Surrogate-model predictions

compound, method, remark, work of separation [J/m²]
thorium dioxide (111) (Fm-3m)/bismuth silicon oxide (110) (I23), ML-r²SCAN+rVV10, -, 0.66
Cu₃Al(021) (Pmmn)/Hf₃Ge₂(111) (P4/mbm), ML-r²SCAN+rVV10, -, 3.02
zirconium monotelluride (10-11) (P-6m2)/silica(10-10) (P3₂21), ML-r²SCAN+rVV10, this method failed a lab check: work of separation, 2.81
Pm-3m BaMoO3(100) on P-6m2 ZrTe(11-20), ML-r²SCAN+rVV10, -, 1.65
thorium monotelluride (110) (Pm-3m)/Nb₄AlC₃(0001) (P6₃/mmc), ML-r²SCAN+rVV10, -, 2.68
NdGa₂(10-11) (P6/mmm)/platinum(111) (Fm-3m), ML-r²SCAN+rVV10, -, 3.92
cobalt aluminide (110)/niobium carbide (001) stack, ML-r²SCAN+rVV10, "this method has passed no lab check, and failed one on pairs that react", 2.67
lithium(110)/Si-terminated trimolybdenum silicide (110) stack, ML-r²SCAN+rVV10, "this method has passed no lab check, and failed one on pairs that react", 2.2
TmTl(110) (Pm-3m)/lithium triborate (100) (Pna2₁), ML-r²SCAN+rVV10, this method failed a lab check: work of separation, 1.24
calcium sulfide (100) (Fm-3m)/ruthenium ditelluride (100) (Pa-3), ML-r²SCAN+rVV10, -, 0.35
Pt₃Ge(112) (I4/mcm)/lanthanum gallate (001) (Pnma), ML-r²SCAN+rVV10, this method failed a lab check: work of separation, 1.43
silicon ditelluride (0001) (P-3m1)/tantalum nitride (10-10) (P-62m), ML-r²SCAN+rVV10, -, 2.31